All results below come from a machine-learned surrogate that estimates what the named method would give; none is a calculation or measurement. Some random noise has been added.

With the ML-estimated HSE06 functional, the pair binding strength (energy by which the neutral pair lies below its separate neutral constituents) for a single Mn atom replacing Ga directly beside a single Bi atom replacing Sb in GaSb (F-43m) works out to 0.3 eV.
What does ML-estimated HSE06 give for the binding energy (separated minus paired, all defects neutral) of Te occupying one P site immediately neighbouring the Zr_i defect in GaP? -0.1 eV.
Estimated association energy (energy released on pairing, with all species neutral) for zinc-blende BAs containing S at a site normally held by As and an extra F atom between lattice sites as nearest neighbours (ML-estimated HSE06): about 2.0 eV.
The pair binding strength (energy by which the neutral pair lies below its separate neutral constituents) for a pair of adjacent defects in α-Al2O3 comprising a vacancy left by a missing Al atom and an extra Mn atom between lattice sites, according to ML-estimated HSE06, is 11.3 eV.
With ML-estimated HSE06, the pairwise binding energy for interstitial Cr next to Mo on the Ca sublattice in fluorite CaF2 (remark: all defects neutral) is 3.5 eV.
For a single Mn interstitial as a nearest neighbour of B occupying one Ge site in rutile GeO2 (remark: all defects neutral), ML-estimated HSE06 gives the pairwise binding energy as 5.5 eV.
Based on ML-estimated HSE06, the defect-pair binding energy for BAs (F-43m) containing an interstitial Nb atom and Al at an interstitial site as nearest neighbours (remark: all defects neutral) is estimated at 1.2 eV.
ML-estimated HSE06 predicts the binding energy (drop in energy from two distant neutral defects to one neutral pair) for quartz-type GeO2 containing the H-on-O substitution and Au substituting for Ge as nearest neighbours to be about 2.87 eV.
With exchange and correlation described by ML-estimated HSE06, the binding energy (drop in energy from two distant neutral defects to one neutral pair) for SnO2 containing S occupying one O site and the Mg_Sn substitutional defect as nearest neighbours is 0.8 eV.
Here the binding energy for a complex of a single N interstitial and Cl substituting for F at nearest-neighbour separation in fluorite CaF2 (remark: all defects neutral) is given by ML-estimated HSE06 as 0.1 eV.
Next is the product of the Ta interstitial falling into a vacant O site in hexagonal La2O3 (remark: all defects neutral), where ML-estimated HSE06 puts the pair binding energy at about 1.3 eV.
If you need the pair binding strength (energy by which the neutral pair lies below its separate neutral constituents) for Nb occupying one In site as a nearest neighbour of one Co atom in an interstitial position in In2O3 (Ia-3), ML-estimated HSE06 gives -0.2 eV.
The value we adopt for the ML-estimated HSE06 complex binding energy (sum of the two neutral formation energies minus that of the neutral pair) of a pair of adjacent defects in InP comprising the Pd_In substitutional defect and the Al interstitial is 2.78 eV.
Modelling the Br-on-C substitution adjacent to Y occupying one Si site in SiC (P63mc) with ML-estimated HSE06, one finds that the defect binding energy (pair and separate parts all uncharged, positive means bound) is 2.9 eV.
Applied to the 1NN complex of substitutional Al on the Zn site with the Ta interstitial in wurtzite ZnO, ML-estimated HSE06 gives the pair stabilization energy (energy saved by combining two neutral defects into a neutral complex) as -0.4 eV.
Our ML-estimated HSE06 estimate of the complex binding energy (sum of the two neutral formation energies minus that of the neutral pair) for an interstitial Ta atom immediately neighbouring interstitial O in GaSb (F-43m) is 1.40 eV.
What does ML-estimated HSE06 give for the binding energy (separated minus paired, all defects neutral) of Mg substituting for Zn adjacent to a single Cr interstitial in ZnO (P63mc)? about 0.9 eV.
The table lists the ML-estimated HSE06 pairwise binding energy for In0.5Ga0.5As, with In and Ga in alternate (001) planes (the real alloy is mostly random) containing Re occupying one In site and Mo substituting for In as nearest neighbours (remark: all defects neutral) as 0.1 eV.
